Q: What does ML-r²SCAN+rVV10 with HSE06 band edges give for bismuth oxychloride (001) deposited on SrCaGe(001)?
A: The E_v(film) - E_v(substrate) is -3.61 eV.